Estimated by a model fitted to DFT

[surrogate r2SCAN+rVV10] BaMg2P2 (0001) [P-3m1] on a MoO3 (100) [Pnma] substrate: ideal work of separation = 0.95 J/m2
[surrogate r2SCAN+rVV10] Co2AlSi2 (0001) [P-3m1] on a GeSe (100) [Pnma] substrate (remark: this method failed a lab check: work of separation): ideal work of separation = 0.63 J/m2
[surrogate r2SCAN+rVV10] RbHoS2 (11-20) [R-3m] on an AlP (110) [F-43m] substrate: ideal work of separation = 0.74 J/m2
[surrogate r2SCAN+rVV10] Cu (111) [Fm-3m] on a CoPt (101) [P4/mmm] substrate: ideal work of separation = 3.58 J/m2
[surrogate r2SCAN+rVV10] RbLaO2 (0001) [R-3m] on a CuInTe2 (001) [I-42d] substrate: ideal work of separation = 0.45 J/m2
[surrogate r2SCAN+rVV10] Al (111) [Fm-3m] on a BaAu2P4 (001) [Fddd] substrate (remark: this method failed a lab check: work of separation): ideal work of separation = 1.63 J/m2
[surrogate r2SCAN+rVV10] BaZnOS (010) [Cmcm] on a Sr3As4 (110) [Fdd2] substrate: ideal work of separation = 0.58 J/m2
[surrogate r2SCAN+rVV10] InGaSb2 (100) [P-4m2] [zincblende (110)] on a MgAl2O4 (110) [Fd-3m] substrate: ideal work of separation = 0.59 J/m2
[surrogate r2SCAN+rVV10] TaGe2 (10-11) [P6_222] on a NiSb (10-11) [P6_3/mmc] substrate: ideal work of separation = 2.37 J/m2
[surrogate r2SCAN+rVV10] Fm-3m Ir(100) on R-3m NaInSe2(10-14) (remark: this method failed a lab check: work of separation): ideal work of separation = 1.98 J/m2
[surrogate r2SCAN+rVV10] I-4 Zr3Te(110) on P-6m2 MoP(0001): ideal work of separation = 4.9 J/m2
[surrogate r2SCAN+rVV10] Ti2C (111) [Fd-3m] on a Nb2AlC (0001) [P6_3/mmc] substrate: ideal work of separation = 5.76 J/m2
[surrogate r2SCAN+rVV10] HfGe2 (010) [Cmcm] on a WB2 (0001) [P6_3/mmc] substrate: ideal work of separation = 4.55 J/m2
[surrogate r2SCAN+rVV10] TiB2 (10-11) [P6/mmm] on a LaZn (110) [Pm-3m] substrate: ideal work of separation = 2.68 J/m2
[surrogate r2SCAN+rVV10] Si3N4 (10-10) [P6_3/m] on an AgSbF6 (110) [Ia-3] substrate: ideal work of separation = 1.89 J/m2
[surrogate r2SCAN+rVV10] Ag (100) [Fm-3m] on an AgCuS (010) [Cmcm] substrate (remark: this method failed a lab check: work of separation): ideal work of separation = 1.26 J/m2
[surrogate r2SCAN+rVV10] Cu3Au(111) on ZnO(11−20) (wurtzite structure) (remark: this method failed a lab check: a work of adhesion's change between two substrates): ideal work of separation = 1.33 J/m2
[surrogate r2SCAN+rVV10] NiSi2 (111) [Fm-3m] on a PtSn2 (110) [Fm-3m] substrate: ideal work of separation = 1.59 J/m2
[surrogate r2SCAN+rVV10] Bi2Ir2O7 (100) [Fd-3m] on a Ni3Si (100) [Pm-3m] substrate: ideal work of separation = 2.06 J/m2
[surrogate r2SCAN+rVV10] Imm2 Cu2GeTe3(101) on Fd-3m Bi2Ir2O7(111): ideal work of separation = 1.45 J/m2
[surrogate r2SCAN+rVV10] ZrMo2 (100) [Fd-3m] on a PrCd (100) [Pm-3m] substrate: ideal work of separation = 3.35 J/m2
[surrogate r2SCAN+rVV10] Fe4N (100) [Pm-3m] on a MgGeN2 (010) [Pna2_1] substrate (remark: this method failed a lab check: work of separation): ideal work of separation = 2.98 J/m2
[surrogate r2SCAN+rVV10] Mo2C (010) [Pbcn] on a Zr2Ni (110) [I4/mcm] substrate: ideal work of separation = 4.7 J/m2
[surrogate r2SCAN+rVV10] TiAl3 (112) [I4/mmm] on a Cu3NbS4 (110) [P-43m] substrate (remark: this method failed a lab check: work of separation): ideal work of separation = 1.31 J/m2
[surrogate r2SCAN+rVV10] HfW2 (110) [Fd-3m] on a LaZn (110) [Pm-3m] substrate: ideal work of separation = 3.55 J/m2
[surrogate r2SCAN+rVV10] Nb2AlC (10-10) [P6_3/mmc] on a SnO2 (100) [P4_2/mnm] substrate (remark: this method failed a lab check: work of separation): ideal work of separation = 2.24 J/m2
[surrogate r2SCAN+rVV10] Co2FeGa (111) [Fm-3m] on a Zr2Ni (211) [I4/mcm] substrate: ideal work of separation = 4.63 J/m2
[surrogate r2SCAN+rVV10] FeRh (110) [Pm-3m] on a Mo (111) [Im-3m] substrate: ideal work of separation = 4.14 J/m2
[surrogate r2SCAN+rVV10] TaNi2 (001) [I4/mmm] on a ThGe (100) [Fm-3m] substrate: ideal work of separation = 3.53 J/m2
[surrogate r2SCAN+rVV10] NbGe2 (10-11) [P6_222] on a Hf3Te2 (001) [I4/mmm] substrate: ideal work of separation = 0.84 J/m2
[surrogate r2SCAN+rVV10] Pd (111) [Fm-3m] on a Cu3Sn (100) [Pmmn] substrate: ideal work of separation = 3.82 J/m2
[surrogate r2SCAN+rVV10] YSF (0001) [P6_3/mmc] on a NaHoS2 (0001) [R-3m] substrate: ideal work of separation = 1.11 J/m2